Surrogate-model predictions for known or invented materials.

Na3In3RuO8 (R-3m)
functional: ML-r2SCAN
effective hole mass: 4.9 m₀

orthorhombic Li2GaTi2IrO8 (P212121)
functional: ML-r2SCAN+U
effective hole mass: 7.2 m₀

tetragonal GeS2 (I-42d)
functional: an ML model of a calculation of effective masses (r2SCAN on HSE06's structure, without spin-orbit coupling)
average hole effective mass: 1.28 m₀

monoclinic P2BaSe6 (C2/c)
functional: ML-r2SCAN+rVV10
effective hole mass: 1.26 m₀

monoclinic LaY7Ni4F32 (Cm)
functional: ML-r2SCAN+U
effective hole mass: 28.7 m₀

hexagonal BaAs (P-6m2)
functional: ML-r2SCAN+rVV10
effective hole mass: 0.81 m₀

Ba2Ca5SbHO8 (Cmcm)
functional: ML-r2SCAN+rVV10, averaged at 300 K
average hole effective mass: 2.07 m₀

K3In2As3 (Cmce)
functional: ML-r2SCAN+rVV10
effective hole mass: 0.98 m₀

monoclinic Rb3Na2Mn2WBr8Cl6 (P21/m)
functional: ML-r2SCAN+rVV10
effective hole mass: 4.1 m₀

monoclinic In4Sb2S9 (C2/c)
functional: ML-r2SCAN+rVV10
effective hole mass: 1.82 m₀

triclinic Ba6Mg9P5N5 (P-1)
functional: ML-r2SCAN
effective hole mass: 1.26 m₀

orthorhombic SrScCuTeS2 (Cmcm)
functional: ML-r2SCAN+rVV10
effective hole mass: 0.46 m₀

tetragonal Ba2ZnSe2F2 (P-4m2)
functional: ML-r2SCAN
effective hole mass: 1.30 m₀

Ca2NiPdO6 (C2/m)
functional: ML-r2SCAN
effective hole mass: 3.11 m₀

LiAgYBr5 (C2/c)
functional: ML-r2SCAN+rVV10
effective hole mass: 2.82 m₀

triclinic La7Pa3W4O30 (P-1)
functional: ML-r2SCAN
effective hole mass: 6.2 m₀

triclinic Cs3Pb2V7O21 (P-1)
functional: ML-r2SCAN
effective hole mass: 10.0 m₀

CaMn5SeO12 (P21)
functional: ML-r2SCAN+U
effective hole mass: 7.8 m₀

orthorhombic Cs2CaCdSb2 (Pmc21)
functional: ML-r2SCAN+rVV10
effective hole mass: 0.73 m₀

tetragonal Ra2Li4TaNO9 (P-42m)
functional: ML-r2SCAN
effective hole mass: 3.3 m₀

C26H20O2 (C2)
functional: ML-r2SCAN+rVV10
effective hole mass: 7.1 m₀

rhombohedral RbScSe2 (R-3m)
functional: ML-r2SCAN+rVV10
effective hole mass: 0.58 m₀

triclinic Sr3Ca2Zn3Ni2O10 (P-1)
functional: ML-r2SCAN
effective hole mass: 3.03 m₀

Sr2Si5N8 (Pmn21)
functional: ML-r2SCAN+rVV10
effective hole mass: 2.01 m₀